Surrogate-model predictions

orthorhombic Sb2S3(100)/tetragonal WO3(001) interface; estimated r2SCAN+rVV10; interfacial work of separation 0.2 J/m^2